Estimates, from a fitted model

# ML-estimated shear modulus [gigapascals]; ML-estimated mean atomic volume [Å³]; ML-estimated thermal conductivity κ [W/(m K)]; ML-estimated melting point [K]
Fe₂O₂.₉₄Te₀.₀₆ | 73 10.30 7.9 1687
BaZnSiCN₄ | 41.2 13.99 2.68 1496
CaIn₀.₁Fe₁.₉Se₄ | 15.6 22.8 1.92 1136
Fe₀.₉In₀.₁SbO₄ | 93 11.06 12.2 1609
Sc2Ge2O7 | 66 12.13 7.2 1873
ScTiB₄ | 219 9.25 83 2902
Zr3SiC2 | 123 14.82 27.8 2744
Cs4Hg3Cl10 | 7.7 32.8 0.51 641
LiSmCu₂ | 18.8 18.69 28.3 870
Sm₂CaGa₂O₇ | 70 12.52 2.61 1885
Na₂Al₃AgSb₄ | 16.7 26.5 1.58 987
LaAl0.21Ni4.79 | 60 14.43 28.7 1610
Pt₀.₉Ir₀.₁ | 70 14.93 45.2 1894
Ta₃.₆Si₀.₄ | 89 17.57 11.6 2699
Si₀.₀₆₈Ga₀.₁₈₃₂Ge₀.₇₃₂₈Sn₀.₀₁₆ | 41.2 21.7 7.6 736
LiSiTi₆B₄ | 117 12.21 25.7 2148